Estimates for ideal, clean interfaces

According to surrogate r2SCAN+rVV10, Pa-3 FeS2(100) on Pna21 CdP2(100) has an interfacial work of separation of 1 J/m².
According to surrogate r2SCAN+rVV10, Os (0001) [P63/mmc] grown on MoSe2 (0001) [P63/mmc] (remark: this method failed a lab check: work of separation) has an interfacial work of separation of 1.2 J/m².
According to surrogate r2SCAN+rVV10, ZrRh3 (110) [Pm-3m] grown on MgCu2 (110) [Fd-3m] has an interfacial work of separation of 4.1 J/m².
According to surrogate r2SCAN+rVV10, ZnAl2O4 (110) [Fd-3m] grown on RbO (001) [Immm] has an interfacial work of separation of 0.6 J/m².
According to surrogate r2SCAN+rVV10, RuAl (100) [Pm-3m] grown on Cs (100) [Im-3m] has an interfacial work of separation of 1.5 J/m².
According to surrogate r2SCAN+rVV10, Cu3Au (111) on a La2SiO5 (−101) (X1 oxyorthosilicate type) substrate (remark: this method failed a lab check: a work of adhesion's change between two substrates) has an interfacial work of separation of 0.9 J/m².
At the surrogate r2SCAN+rVV10 level, GdSb (100) [Fm-3m] grown on CaO (100) [Fm-3m] (remark: this method failed a lab check: work of separation) shows an interfacial work of separation of 0.8 J/m².
At the surrogate r2SCAN+rVV10 level, Zr2Ni (211) [I4/mcm] grown on RbDyS2 (0001) [R-3m] (remark: this method failed a lab check: work of separation) shows an interfacial work of separation of 0.3 J/m².